Properties predicted by machine learning for real and hypothetical materials (not calculations).

BiGa3LaN5 [P2/c]; ML-DD-r²SCANH with spin-orbit coupling; predicted electronic band gap 2.11 eV